Mg2CdSe3 (Cc), Pd on Mg's site by ML-HSE06 (remark: further charges may be stable) → (+/0) defect level above the top of the valence band 0.44 eV
La₁₀Ti₃Si₂O₂₅ (P4/mbm, No. 127), titanium-site vacancy by ML-HSE06 (remark: further charges may be stable) → (+/0) defect level above the top of the valence band 1.11 eV
CaBe₂N₂ (I4/mcm, No. 140), native calcium interstitial by ML-HSE06 (remark: further charges may be stable) → (+/0) defect level above the top of the valence band 3.28 eV
BaTiTeO₆ (P312, No. 149), oxygen-site vacancy by ML-HSE06 (remark: further charges may be stable) → (+/0) defect level above the top of the valence band 2.27 eV
lutetium orthovanadate (I4₁/a, No. 88), hydrogen interstitial by ML-DD-RSH-CAM (remark: further charges may be stable) → (+/0) defect level above the top of the valence band 2.53 eV
ordered In₀.₅Ga₀.₅PO₄ (C2/m, No. 12), oxygen-site vacancy by ML-r2SCAN with HSE06 band edges (remark: further charges may be stable) → (+/0) defect level above the top of the valence band 2.20 eV
Cu₂BeSiSe₄ (I-42m, No. 121), zinc-for-beryllium substitution by ML-HSE06 (remark: further charges may be stable) → (+/0) defect level above the top of the valence band 0.01 eV
ordered Mg₀.₂₅Cd₀.₅Zn₀.₂₅Te (I-4, No. 82), indium-for-cadmium substitution by ML-HSE06 (remark: further charges may be stable) → (+/0) defect level above the top of the valence band 1.99 eV
orthorhombic antiperovskite Sr₃SiO, dysprosium-for-strontium substitution by ML-HSE06 (remark: further charges may be stable; 4f levels left out) → (+/0) defect level above the top of the valence band 0.70 eV
KPH₂S₂ (C2/c, No. 15), antisite phosphorus on the hydrogen sublattice by ML-r2SCAN+rVV10 with HSE06 band edges (remark: further charges may be stable) → (+/0) defect level above the top of the valence band 0.84 eV
Ba2CaTe3 (P-3m1), F on Te's site by ML-HSE06 (remark: further charges may be stable) → (+/0) defect level above the top of the valence band 2.18 eV
Y₃O₄Br (Cmcm, No. 63), sulfur-for-bromine substitution by ML-DD-RSH-CAM (remark: further charges may be stable) → (+/0) defect level above the top of the valence band 1.59 eV
SrBe₂As₂ (P-3m1, No. 164), arsenic-site vacancy by ML-HSE06 (remark: further charges may be stable) → (+/0) defect level above the top of the valence band 1.14 eV
La₆V₂Ag₁₀Ge₄O₂₇ (R3m, No. 160), fluorine-for-oxygen substitution by ML-r2SCAN with HSE06 band edges (remark: further charges may be stable) → (+/0) defect level above the top of the valence band 2.19 eV
HgBeO₂ (P1, No. 1), native oxygen interstitial by ML-HSE06 (remark: further charges may be stable) → (+/0) defect level above the top of the valence band 0.68 eV
ZrCu₄C₃N₈ (P6₅, No. 170), nitrogen-site vacancy by ML-HSE06 (remark: further charges may be stable) → (+/0) defect level above the top of the valence band 1.80 eV
SrCa₂N₂ (P-3m1, No. 164), antisite strontium on the calcium sublattice by ML-r2SCAN with HSE06 band edges (remark: further charges may be stable) → (+/0) defect level above the top of the valence band 0.23 eV
BePbN₂ (Pna2₁, No. 33), antimony-for-lead substitution by ML-DD-RSH-CAM (remark: further charges may be stable) → (+/0) defect level above the top of the valence band 1.68 eV
ZnBeSi2N4 (I-4), Al on Be's site by ML-r2SCAN with HSE06 band edges (remark: further charges may be stable) → (+/0) defect level above the top of the valence band 4.75 eV
MoTe2 (R3m), F on Te's site by ML-r2SCAN+rVV10 with HSE06 band edges (remark: further charges may be stable) → (+/0) defect level above the top of the valence band 0.67 eV
Ru₂O₅ (C2/m, No. 12), native ruthenium interstitial by ML-HSE06 (remark: further charges may be stable) → (+/0) defect level above the top of the valence band 1.39 eV
CZGS (I-4, No. 82), iron-for-zinc substitution by ML-DD-RSH-CAM (remark: further charges may be stable) → (+/0) defect level above the top of the valence band 0.65 eV
TlIn₅S₈ (C2/m, No. 12), magnesium-for-indium substitution by ML-HSE06 (remark: further charges may be stable) → (+/0) defect level above the top of the valence band 0.36 eV
Li2HfO3 (C2/c), interstitial Li by ML-HSE06 (remark: further charges may be stable) → (+/0) defect level above the top of the valence band 5.44 eV